In place of calculations or measurements, all entries below give a machine-learned model's estimate of what the named method would yield. Some random noise has been added.

Question: For the Yb3Si5/SiGe(100) interface with P at a site normally held by Si (remark: an idealized interface), what is the dopant segregation energy (positive if the dopant prefers the semiconductor interior to every interface site) in ML-estimated DFT (r2SCAN)? Answer: -1.4 eV.
Entry for Al occupying one Si site placed at the Mo2C-on-Si(110) interface (remark: an idealized interface): ML-estimated DFT (r2SCAN) segregation energy (dopant energy at the best interface site minus that inside the semiconductor) = -0.9 eV.
In the case of a sulfur-vacancy complex (V_Ge–S_Ge) in Ge (germanium), the Eb (neutral pair from neutral constituents, positive means attraction) from ML-estimated hybrid DFT (HSE06) is 2.3 eV.
Density functional theory with ML-estimated DFT (r2SCAN) puts the dopant segregation energy (positive if the dopant prefers the semiconductor interior to every interface site) for a substitutional Mg atom at the buried interface of Er (hcp)-covered SiGe(100) (remark: an idealized interface) at about -2.2 eV.
This section concerns an interstitial S atom complexed with vanadium at a substitutional site in α-Ge, whose association energy for neutral pair from neutral constituents (energy cost of separating the pair) in ML-estimated hybrid DFT (HSE06) is 1.06 eV.
The ML-estimated r²SCAN+rVV10 work of separation (relaxed, with the impurity staying on whichever surface gives the lower energy) for the W(110)/Si-terminated CoSi(111) interface with O at 0.36 monolayer coverage (remark: this method has passed no lab check, and failed one on pairs that react) is 2.8 J m-2.
According to ML-estimated DFT (r2SCAN), the best-site segregation energy for substitutional Bi on the Si site at the Si(100) face beneath a layer of Zr0.6Tm0.4O1.54N0.17 (remark: an idealized interface; a learned potential made the glass) equals about -1.1 eV.
ML-estimated hybrid DFT (HSE06) interstitial detachment energy (cost of moving the added interstitial far from the cluster, all species neutral) for a complex of one vacancy and two P on adjoining lattice sites in silicon-I after capturing the Ti_i defect: 3.4 eV.
The short answer is that the ML-estimated r²SCAN+rVV10 work of adhesion (energy per area to part the interface into relaxed surfaces, leaving the impurity where the energy is lower) for an overlayer of Sb(0001) on C54-type TiSi2(001) with O at 1.11 monolayer coverage at the buried interface (remark: this method has passed no lab check, and failed one on pairs that react) is 0.54 J m-2.
Going by ML-estimated DFT (r2SCAN), the solute segregation energy (energy with the dopant at its preferred interface site less that with it in the semiconductor) for an interface between NbS and Si(100) containing Bi on a host lattice site (remark: an idealized interface) should be about -1.8 eV.
In the ML-estimated DFT (r2SCAN) description of YB2 on Si(111) with the As-on-Si substitution at the interface (remark: an idealized interface), the interface segregation energy is about -1.0 eV.
In this work, the interstitial binding energy (relative to the existing neutral cluster and a distant neutral interstitial, positive if bound) for a complex of one vacancy and four Be on adjoining lattice sites in diamond cubic silicon (Fd-3m) with one Co atom in an interstitial position attached at the ML-estimated hybrid DFT (HSE06) level is about 1.5 eV.
The ML-estimated hybrid DFT (HSE06) prediction for the binding energy (positive if they attract) (between neutral defects) of interstitial Cr next to interstitial vanadium in zinc-blende AlAs (F-43m) is 1.8 eV.
